{"formula": "Sr3Al2O6", "sg": "I4/mmm", "case": "Al and Sr on each other's sites, charge: 0", "xc": "ML-r²SCAN", "defect formation energy E_form of a closely spaced antisite pair [eV]": 4.51}
{"formula": "Mg2HfB3", "sg": "P-3m1", "case": "interchange of one Mg atom and one Hf atom, charge: 0", "xc": "ML-r²SCAN", "defect formation energy E_form of a closely spaced antisite pair [eV]": 1.76}
{"formula": "BP", "sg": "F-43m", "case": "interchange of one B atom and one P atom, charge: 0", "xc": "ML-r²SCAN", "defect formation energy E_form of a closely spaced antisite pair [eV]": 2.97}
{"formula": "Ga7BN8", "sg": "Cm", "case": "Ga and B on each other's sites, charge: 0", "xc": "ML-r²SCAN", "defect formation energy E_form of a closely spaced antisite pair [eV]": -0.74}
{"formula": "RuRh", "sg": "Pmma", "case": "interchange of one Ru atom and one Rh atom, charge: 0", "xc": "ML-r²SCAN", "defect formation energy E_form of a closely spaced antisite pair [eV]": 0.06}
{"formula": "Ca4TeSe3", "sg": "P-43m", "case": "Ca and Te on each other's sites, charge: 0", "xc": "ML-r2SCAN+rVV10", "defect formation energy E_form of a closely spaced antisite pair [eV]": 5.79}
{"formula": "ScWAs3", "sg": "Pbcm", "case": "interchange of one As atom and one W atom, charge: 0", "xc": "ML-r²SCAN", "defect formation energy E_form of a closely spaced antisite pair [eV]": 3.24}
{"formula": "Cu3GeO5", "sg": "P2/c", "case": "interchange of one Ge atom and one Cu atom, charge: 0", "xc": "ML-r2SCAN+U", "defect formation energy E_form of a closely spaced antisite pair [eV]": 1.89}
{"formula": "CaMnBeP2", "sg": "P21/m", "case": "interchange of one Be atom and one Ca atom, charge: 0", "xc": "ML-r²SCAN", "defect formation energy E_form of a closely spaced antisite pair [eV]": 3.43}
{"formula": "WIr3", "sg": "Pm-3m", "case": "interchange of one Ir atom and one W atom, charge: 0", "xc": "ML-r²SCAN", "defect formation energy E_form of a closely spaced antisite pair [eV]": 1.61}
{"formula": "Mg3In2Ni3P2O14", "sg": "P-1", "case": "interchange of one Mg atom and one Ni atom, charge: 0", "xc": "ML-r²SCAN", "defect formation energy E_form of a closely spaced antisite pair [eV]": 0.19}
{"formula": "BeGeAs2", "sg": "P41212", "case": "Ge and Be on each other's sites, charge: 0", "xc": "ML-r²SCAN", "defect formation energy E_form of a closely spaced antisite pair [eV]": 1.05}